Crystal & Space group & Method & Hole mass [m_e] \\
\hline
Bi$_2$NiAlO$_6$ & C2/m, No. 12 & ML-r²SCAN+U & 2.22 \\